1. Mg7SiN6 in Pbcn: ML-DFT-r2SCAN volume 11.2 Å3/atom
2. SmGe6As4 in P-6m2: ML-DFT-r2SCAN volume 22.9 Å3/atom
3. tantalum titanium vanadium silicide (TaTiV2Si2) in I4mm: ML-DFT-r2SCAN volume 14.6 Å3/atom
4. Al2Cu2PtPdIn2 in P-4m2: ML-DFT-r2SCAN volume 15.5 Å3/atom